Surrogate-model predictions

| Formula | Theory | Remark | Interface separation energy [J m-2] |
|---|---|---|---|
| CdO (100) (Fm-3m) with a TbMg (100) (Pm-3m) overlayer | estimated r²SCAN+rVV10 | this method failed a lab check: work of separation | 3 |
| Fd-3m LiZn(100) on Cmcm ZrSi2(010) | estimated r²SCAN+rVV10 | - | 2.32 |
| Pnma Cr3C2(001) on I41/amd YSi2(103) | estimated r²SCAN+rVV10 | - | 3.47 |
| YB$_{4}$ (110) (P4/mbm) with a W$_{5}$Si$_{3}$ (101) (I4/mcm) overlayer | estimated r²SCAN+rVV10 | - | 3.82 |